Ti2In5Al (Pbam), (201) surface; ML-r²SCAN; work function 4.21 eV